# Learned estimates of DFT results for possibly hypothetical materials

amorphous As81Mg19 oxynitride with 37% N by ML-HSE06 (remark: a learned potential made the glass) -> estimated electronic gap counting tail states 3.32 eV